Surrogate-model predictions

{"compound": "β-CdUO4(010) covered by MoSi2-type OsAl2(110)", "method": "estimated r²SCAN+rVV10", "separation work [J m⁻²]": 1.43}
{"compound": "cubic BN(110) covered by cubic LuMg(100)", "method": "estimated r²SCAN+rVV10", "remark": "this method failed a lab check: work of separation", "separation work [J m⁻²]": 2.36}
{"compound": "α-Al(110) covered by hexagonal Re(10-10)", "method": "estimated r²SCAN+rVV10", "separation work [J m⁻²]": 3.88}
{"compound": "P21/m Ir4Si5(001) on P-6m2 ZrTe(10-10)", "method": "estimated r²SCAN+rVV10", "separation work [J m⁻²]": 0.94}
{"compound": "R-3 NaBiO3(0001) on Fm-3m K2SiF6(111)", "method": "estimated r²SCAN+rVV10", "separation work [J m⁻²]": 0.6}
{"compound": "cubic ZnS(110) covered by orthorhombic CsS(011)", "method": "estimated r²SCAN+rVV10", "separation work [J m⁻²]": 0.25}
{"compound": "tetragonal Ca4As2O(001) covered by TaN(10-10) (P-6m2)", "method": "estimated r²SCAN+rVV10", "remark": "this method failed a lab check: work of separation", "separation work [J m⁻²]": 0.88}
{"compound": "cubic YZn(111) covered by trigonal Ti2O(10-10)", "method": "estimated r²SCAN+rVV10", "separation work [J m⁻²]": 3.01}
{"compound": "I41/amd Mo2N(100) on P4/mmm Sr2Nb5O9(001)", "method": "estimated r²SCAN+rVV10", "separation work [J m⁻²]": 2.73}
{"compound": "monoclinic Ag2SiS3(10-1) covered by trigonal BaZnO2(10-10)", "method": "estimated r²SCAN+rVV10", "separation work [J m⁻²]": 0.72}
{"compound": "cubic BP(111)B covered by rhombohedral AgScO2(0001)", "method": "estimated r²SCAN+rVV10", "separation work [J m⁻²]": 2.37}
{"compound": "Pm-3m PrB6(111) on R-3c NaNO3(0001)", "method": "estimated r²SCAN+rVV10", "remark": "this method failed a lab check: work of separation", "separation work [J m⁻²]": 0.78}
{"compound": "Re(0001) coating on LaGaO3(010) (orthorhombic perovskite type)", "method": "estimated r²SCAN+rVV10", "remark": "this method failed a lab check: a work of adhesion's change between two substrates", "ideal work of separation (W_sep) [J m⁻²]": 2.54}
{"compound": "cubic CsF(100) covered by rhombohedral MoB2(10-11)", "method": "estimated r²SCAN+rVV10", "remark": "this method failed a lab check: work of separation", "separation work [J m⁻²]": 0.39}
{"compound": "fcc Cu(110) covered by cubic YB12(110)", "method": "estimated r²SCAN+rVV10", "separation work [J m⁻²]": 3.27}
{"compound": "Cu3Au-type VIr3(111) covered by orthorhombic Mo2C(010)", "method": "estimated r²SCAN+rVV10", "separation work [J m⁻²]": 5.15}
{"compound": "orthorhombic BiInO3(110) covered by Pu2C3-type Y2C3(100)", "method": "estimated r²SCAN+rVV10", "remark": "this method failed a lab check: work of separation", "separation work [J m⁻²]": 2.14}
{"compound": "Fd-3m YNi2(100) on F-43m AlP(110)", "method": "estimated r²SCAN+rVV10", "remark": "this method failed a lab check: work of separation", "separation work [J m⁻²]": 2.43}
{"compound": "cubic antiperovskite K3AuO(100) covered by cubic LiCl(100)", "method": "estimated r²SCAN+rVV10", "separation work [J m⁻²]": 0.25}
{"compound": "face-centered cubic Pt(100) covered by hcp Er(10-11)", "method": "estimated r²SCAN+rVV10", "separation work [J m⁻²]": 5.58}
{"compound": "chalcopyrite CaGeN2(110) covered by tetragonal Ta5Si3(110)", "method": "estimated r²SCAN+rVV10", "remark": "this method failed a lab check: work of separation", "separation work [J m⁻²]": 2.95}
{"compound": "orthorhombic ZnCl2(110) covered by trigonal Ti2O(0001)", "method": "estimated r²SCAN+rVV10", "remark": "this method failed a lab check: work of separation", "separation work [J m⁻²]": 1.78}
{"compound": "P63mc CuI(10-10) on Cmce KO(111)", "method": "estimated r²SCAN+rVV10", "separation work [J m⁻²]": 0.3}
{"compound": "cubic NaBr(110) covered by tetragonal AlInAs2(112) [zincblende (110)]", "method": "estimated r²SCAN+rVV10", "separation work [J m⁻²]": 0.66}